Surrogate-model predictions

| formula | space group | case | method | result |
|---|---|---|---|---|
| 2H-MoS2 | - | Y occupying one Mo site immediately neighbouring substitutional Mg on the Mo site | estimated HSE06 | pair binding energy (Mg_Mo(0) + Y_Mo(-1) → Mg_Mo–Y_Mo(-1)) 1.04 eV |
| Si-I | - | one S atom in place of a host Si atom with the Ag-on-Si substitution as its nearest neighbour | surrogate HSE06 | association energy for Ag_Si(0) + S_Si(+1) → Ag_Si–S_Si(+1) 1.94 eV |
| HfZrO4 | Pc | substitutional Cd on the Hf sublattice next to an extra, interstitial K atom, an ordered alloy | ML-estimated HSE06 | binding energy of the 0 complex 0.59 eV |
| quartz-type GeO2 | - | B on Ge's site next to C on Ge's site | surrogate HSE06 | complex binding energy with E_F at mid-gap -0.17 eV |
| wurtzite GaN | - | 1NN complex of As on the Ga sublattice with the Sc_Ga substitutional defect | ML-estimated HSE06 | binding energy for all-neutral constituents 0.25 eV |
| theta-Al2O3 | - | As at a site normally held by Al with substitutional Cd on the Al site as its nearest neighbour | estimated HSE06 | binding energy (Fermi level at mid-gap) 1.03 eV |
| anatase TiO2 | I41/amd | scandium atom occupying a titanium site next to a N_i interstitial | ML-HSE06 | pair binding energy (Sc_Ti(-1) + N_i(-1) → Sc_Ti–N_i(-2)) 0.05 eV |
| germanium | - | complex of a P_Ge substitution and a lithium atom at an interstitial site | ML-HSE06 | binding energy (positive if they attract) (Fermi level at the valence band's top) -0.38 eV |
| h-BN | P63/mmc | complex of germanium on the boron site and sodium on the boron site | ML-estimated HSE06 | reaction energy gain for Ge_B(-1) + Na_B(-2) → Ge_B–Na_B(-3) -0.56 eV |
| 4H-SiC | P63mc | Sn_C-Zn_Si pair | ML-estimated HSE06 | binding energy with pair and constituents neutral 2.52 eV |
| monoclinic HfO2 | - | B_Hf-Ti_Hf complex | estimated HSE06 | complex binding energy for total charge -1 0.34 eV |
| litharge-type SnO | - | B on Sn's site next to Te on O's site | ML-HSE06 | pair binding energy (B_Sn(0) + Te_O(0) → B_Sn–Te_O(0)) 0.78 eV |
| monoclinic Ga2O3 | - | nearest-neighbor pair of substitutional P on the O sublattice and In substituting for Ga | ML-estimated HSE06 | pair binding energy (In_Ga(0) + P_O(-1) → In_Ga–P_O(-1)) -0.05 eV |
| monoclinic ZrO2 | - | one F atom in place of a host O atom next to In occupying one Zr site | surrogate HSE06 | binding energy (positive if they attract) (between neutral defects) 4.96 eV |
| wurtzite ZnO | P63mc | F on O's site next to I on O's site | ML-predicted HSE06 | binding energy (positive if they attract) (Fermi level at the conduction band's bottom) -0.28 eV |
| α-quartz SiO2 | - | Li_Si-N_i complex | surrogate HSE06 | charge-conserving binding energy for Li_Si(-2) + N_i(-1) → Li_Si–N_i(-3) 0.57 eV |